Predictions of a model fitted to DFT (not first-principles results).

Calculations on In0.125Al0.875As/In0.4375Ga0.5625P on GaAs(001) with ML-HSE06 with spin–orbit coupling (remark: this method failed a lab check) yield a conduction band offset (In0.4375Ga0.5625P relative to In0.125Al0.875As) of 0.03 eV.

With ML-HSE06 with spin–orbit coupling, we obtain for an AlGaAs (50% Al)/AlAs heterostructure, coherently strained to (001)-oriented InP (remark: this method failed a lab check) a conduction band offset (AlAs relative to Al0.5Ga0.5As) of -0.11 eV.

With ML-HSE06 with spin–orbit coupling, we obtain for an In0.5Al0.0625Ga0.4375As/InAlAs (25% In) heterostructure, coherently strained to (001)-oriented In0.25Ga0.75As (remark: this method failed a lab check) a conduction band offset (In0.25Al0.75As relative to In0.5Al0.0625Ga0.4375As) of 0.68 eV.

With ML-HSE06 with spin–orbit coupling, we obtain for an Al0.125Ga0.875As0.5625Sb0.4375/MgSe heterostructure, coherently strained to (001)-oriented InP (remark: this method failed a lab check) a conduction band offset (MgSe relative to Al0.125Ga0.875As0.5625Sb0.4375) of 0.39 eV.

With ML-HSE06 with spin–orbit coupling, we obtain for an InAlAs (62.5% In)/Zn0.75Cd0.25S0.375Se0.625 heterostructure, coherently strained to (001)-oriented GaSb (remark: this method failed a lab check) a conduction band offset (Zn0.75Cd0.25S0.375Se0.625 relative to In0.625Al0.375As) of 0.11 eV.

Calculations on a MgSTe (12.5% Te)/Hg0.3125Zn0.5625Mg0.125S0.3125Se0.6875 heterostructure, coherently strained to (001)-oriented Zn0.75Cd0.25Se with ML-HSE06 with spin–orbit coupling (remark: this method failed a lab check) yield a conduction band offset (Hg0.3125Zn0.5625Mg0.125S0.3125Se0.6875 relative to MgS0.875Te0.125) of -1.30 eV.

With ML-HSE06 with spin–orbit coupling, we obtain for an InGaSb (12.5% In)/GaAsSb (93.75% Sb) heterostructure, coherently strained to (001)-oriented InP (remark: this method failed a lab check) a conduction band offset (GaAs0.0625Sb0.9375 relative to In0.125Ga0.875Sb) of 0.06 eV.

With ML-HSE06 with spin–orbit coupling, we obtain for an InAs/In0.6875Al0.3125As0.75Sb0.25 heterostructure, coherently strained to (001)-oriented AlSb (remark: this method failed a lab check) a conduction band offset (In0.6875Al0.3125As0.75Sb0.25 relative to InAs) of 0.45 eV.

With ML-HSE06 with spin–orbit coupling, we obtain for Si0.0625Ge0.9375/In0.5Ga0.5As0.875P0.125 on Ge(001) (remark: this method failed a lab check) a conduction band offset (In0.5Ga0.5As0.875P0.125 relative to Si0.0625Ge0.9375) of -0.27 eV.

Calculations on a GaAs/GaAsSb (68.75% Sb) heterostructure, coherently strained to (001)-oriented In0.375Al0.625As with ML-HSE06 with spin–orbit coupling (remark: this method failed a lab check) yield a conduction band offset (GaAs0.3125Sb0.6875 relative to GaAs) of 0.35 eV.

With ML-HSE06 with spin–orbit coupling, we obtain for In0.3125Ga0.6875As/In0.4375Al0.4375Ga0.125As0.3125P0.6875 on Ge(110) (remark: this method failed a lab check) a conduction band offset (In0.4375Al0.4375Ga0.125As0.3125P0.6875 relative to In0.3125Ga0.6875As) of 0.41 eV.

With ML-HSE06 with spin–orbit coupling, we obtain for In0.625Al0.375As/In0.4375Al0.5625As0.5P0.5 on InP(110) (remark: this method failed a lab check) a conduction band offset (In0.4375Al0.5625As0.5P0.5 relative to In0.625Al0.375As) of 0.29 eV.

With ML-HSE06 with spin–orbit coupling, we obtain for Al0.1875Ga0.8125As0.75P0.25/AlAs on InP(001) (remark: this method failed a lab check) a conduction band offset (AlAs relative to Al0.1875Ga0.8125As0.75P0.25) of 0.11 eV.

Calculations on an AlGaAs (37.5% Al)/GaAsP (87.5% P) heterostructure, coherently strained to (110)-oriented InAs with ML-HSE06 with spin–orbit coupling (remark: this method failed a lab check) yield a conduction band offset (GaAs0.125P0.875 relative to Al0.375Ga0.625As) of -0.11 eV.

With ML-HSE06 with spin–orbit coupling, we obtain for a Ge/InGaP (75% In) heterostructure, coherently strained to (110)-oriented GaAs (remark: this method failed a lab check) a conduction band offset (In0.75Ga0.25P relative to Ge) of 0.07 eV.

With ML-HSE06 with spin–orbit coupling, we obtain for an In0.5625Al0.25Ga0.1875As/Al0.4375Ga0.5625As0.75Sb0.25 heterostructure, coherently strained to (001)-oriented InP (remark: this method failed a lab check) a conduction band offset (Al0.4375Ga0.5625As0.75Sb0.25 relative to In0.5625Al0.25Ga0.1875As) of 0.50 eV.

With ML-HSE06 with spin–orbit coupling, we obtain for GaAs0.25P0.75/Ge0.90625Sn0.09375 on Ge(001) (remark: this method failed a lab check) a conduction band offset (Ge0.90625Sn0.09375 relative to GaAs0.25P0.75) of -0.10 eV.

Calculations on an AlAsSb (87.5% Sb)/Si heterostructure, coherently strained to (001)-oriented In0.75Al0.25As with ML-HSE06 with spin–orbit coupling (remark: this method failed a lab check) yield a conduction band offset (Si relative to AlAs0.125Sb0.875) of -1.08 eV.

With ML-HSE06 with spin–orbit coupling, we obtain for an Al0.875Ga0.125As0.375Sb0.625/Al0.25Ga0.75As0.3125Sb0.6875 heterostructure, coherently strained to (001)-oriented InP (remark: this method failed a lab check) a conduction band offset (Al0.25Ga0.75As0.3125Sb0.6875 relative to Al0.875Ga0.125As0.375Sb0.625) of -0.09 eV.

With ML-HSE06 with spin–orbit coupling, we obtain for an In0.5Al0.5As0.9375P0.0625/Al0.75Ga0.25As0.625P0.375 heterostructure, coherently strained to (001)-oriented GaSb (remark: this method failed a lab check) a conduction band offset (Al0.75Ga0.25As0.625P0.375 relative to In0.5Al0.5As0.9375P0.0625) of 0.01 eV.

With ML-HSE06 with spin–orbit coupling, we obtain for an AlGaAs (50% Al)/InAlP (68.75% In) heterostructure, coherently strained to (001)-oriented In0.25Ga0.75As (remark: this method failed a lab check) a conduction band offset (In0.6875Al0.3125P relative to Al0.5Ga0.5As) of -0.06 eV.

Calculations on AlP0.5Sb0.5/Zn0.625Cd0.375Se on GaAs(001) with ML-HSE06 with spin–orbit coupling (remark: this method failed a lab check) yield a conduction band offset (Zn0.625Cd0.375Se relative to AlP0.5Sb0.5) of -0.35 eV.

With ML-HSE06 with spin–orbit coupling, we obtain for an AlGaSb (62.5% Al)/InAs0.0625P0.625Sb0.3125 heterostructure, coherently strained to (001)-oriented InP (remark: this method failed a lab check) a conduction band offset (InAs0.0625P0.625Sb0.3125 relative to Al0.625Ga0.375Sb) of -0.69 eV.

Calculations on a ZnTe/InSb heterostructure, coherently strained to (001)-oriented InSb with ML-HSE06 with spin–orbit coupling (remark: this method failed a lab check) yield a conduction band offset (InSb relative to ZnTe) of -0.71 eV.